ML estimates for real and hypothetical materials:

compound; symmetry; theory; mean sound speed [km/s]
Hf4C2O; Cmcm; ML-r2SCAN meta-GGA; 3.36
Mn6Sr4O19; I23; ML-r2SCAN+U; 3.40
ScCdO3Cl; Pnma; ML-r2SCAN meta-GGA; 2.74
AlPdRuCo; F-43m; ML-r2SCAN meta-GGA; 3.27
Ge3BCNCl2; Pnma; ML-r2SCAN meta-GGA; 2.34
MoZn; Imma; ML-r2SCAN meta-GGA; 3.46
Zn4Ba3Si2; C2/m; ML-r2SCAN meta-GGA; 2.47
Tb6In2Ga6CuTc9; Cm; ML-r2SCAN meta-GGA; 2.46
HfTaGeV; R3m; ML-r2SCAN meta-GGA; 2.77
Y2NiRuO6; P21/c; ML-r2SCAN+U; 3.79
AlIr2ZrCa; Imm2; ML-r2SCAN meta-GGA; 2.55
Cu5AgTi4; P4/mmm; ML-r2SCAN meta-GGA; 2.95